Estimates for ideal, clean interfaces

surrogate r2SCAN+rVV10 predicts that ZrTe3 (10-1) deposited on Rh (110) has a work per unit area to separate the interface into two free surfaces of 2.79 J m-2.

surrogate r2SCAN+rVV10 predicts that YPt3 (100) deposited on ZrSiS (001) has a work per unit area to separate the interface into two free surfaces of 1.78 J m-2.

surrogate r2SCAN+rVV10 gives PtGe2 (101) deposited on GeSe (100) (remark: this method failed a lab check: work of separation) a work per unit area to separate the interface into two free surfaces of 0.71 J m-2.

surrogate r2SCAN+rVV10 gives TiGa3 (101) deposited on Al (110) a work per unit area to separate the interface into two free surfaces of 2.2 J m-2.